Estimates for ideal, clean interfaces

Compound; Method; Work of interfacial separation [J/m2]
Fm-3m ThP(100) on Pm-3m TmIn3(100); ML-predicted r2SCAN+rVV10; 1.5
PbSb₂O₆(112̄0) (P3̄1m) with a MoTe₂(0001) (P6₃/mmc) overlayer; ML-predicted r2SCAN+rVV10; 0.3
IrO₂(100) (P4₂/mnm) with a Ti₃B₄(001) (Immm) overlayer; ML-predicted r2SCAN+rVV10; 5.5
Re(101̄1) (P6₃/mmc) with a TaN(101̄0) (P6̄m2) overlayer; ML-predicted r2SCAN+rVV10; 3.4